Approximate values: calculated results with some random noise added.

The approximate r²SCAN (Ansatz, unrelaxed) value of the ΔSBH for electrons for substitutional B on Ge site 5 in plane 1 of the Si₀.₅Ge₀.₅/amorphous Ti₀.₅₀(Si,Ge)0.50 interface (4 Ti and 2 Ge neighbors, wide sample 9) is 0.0 eV.
As for As on the Si site adjacent to Mg on the Si site in α-quartz SiO₂ (remark: the host may rearrange around Mg_Si(0)), the pair binding energy for neutral pair from neutral constituents (positive means attraction) with approximate HSE06 hybrid DFT comes out at about 3.98 eV.
Estimated ΔE_seg (Si₀.₂₅Ge₀.₇₅ bulk → interface) for P in place of Ge or Si at the interface of Ge on Si0.25Ge0.75(001) (0.79×10¹⁴ per cm²) (remark: the alloy is an ordered stand-in) (approximate r2SCAN meta-GGA): 0.06 eV.
The valence-band offset (BiI₃ minus phosphorene) that approximate r²SCAN+rVV10 with HSE06 band edges assigns to the phosphorene/BiI₃ vdW heterojunction (remark: this method failed a lab check: barrier for holes) is -0.9 eV.
For Sn on Hf's site next to Sr on Hf's site in monoclinic HfO2 (P21/c) (remark: the host may rearrange around Sn_Hf–Sr_Hf(0)), we find the approximate r2SCAN meta-GGA metastable trap level Et − Ev (0/-) to be about 0.00 eV.
For reference, the approximate r2SCAN meta-GGA ΔE_seg (In₀.₅Ga₀.₅As bulk → interface) for As- or P-site Se at the In₀.₅Ga₀.₅As-on-InP(001) interface (0.72 x 10^14 cm^-2) is -0.07 eV.
For Au deposited on a-ZrO₂ (remark: a learned potential made the glass), approximate r2SCAN meta-GGA gives the ideal work of separation with unrelaxed surfaces as about 0.4 J/m^2.
Using approximate r2SCAN meta-GGA, we find that the activation energy for diffusion for Ti migration by the vacancy mechanism in Nb (Im-3m, bcc, on Nb's site, paired with a vacancy of Nb) is about 3.25 eV.
Question: For the Ge/Si(001) heterojunction with S on an interfacial Ge or Si site (1.69 x 10^14 cm^-2), what is the segregation energy relative to bulk germanium in approximate r2SCAN meta-GGA? Answer: about -0.1 eV.
We report the approximate r²SCAN with HSE06 band edges p-type Schottky barrier height for NiZr deposited on a-Al₂O₃ (remark: a learned potential made the glass; doubtful) as about 4.35 eV.
